# Learned estimates of DFT results for materials that may not exist (not first-principles results)

| formula | space group | method | result |
|---|---|---|---|
| trigonal Pt2Co | P-3m1 | ML-r2SCAN, from the Fermi surface | mean plasma frequency 7.0 eV |
| R-3c Al2O3(0001) on P-62m CaP(10-10) | - | ML-r2SCAN+rVV10 with HSE06 band edges | valence offset (film less substrate) -5.0 eV |